Q: What does ML-r²SCAN+rVV10 give for FrI3Sn [No. 221]?
A: The hole effective mass mh* is 0.120 m_0.

Q: What does ML-r²SCAN give for Ga3MgP2Sb4Tm [No. 1]?
A: The hole effective mass mh* is 0.38 m_0.

Task: estimate the ML-r²SCAN result for As2CaO8Sn [No. 12].
Answer: hole effective mass mh* 2.37 m_0

Q: What does ML-r²SCAN give for AlInMgS4 [No. 74]?
A: The hole effective mass mh* is 1.00 m_0.

Q: What does ML-r²SCAN+rVV10 give for B4C6N8O3 [No. 15]?
A: The hole effective mass mh* is 5.4 m_0.

Task: estimate the ML-r²SCAN+rVV10 result for CdF6HgK2 [No. 2].
Answer: hole effective mass mh* 1.38 m_0

Task: estimate the ML-r²SCAN+rVV10 result for Br5PbRb3 [No. 62].
Answer: hole effective mass mh* 5.7 m_0

Q: What does ML-r²SCAN+U give for CuWO4 (copper(II) tungstate) [No. 15]?
A: The hole effective mass mh* is 4.6 m_0.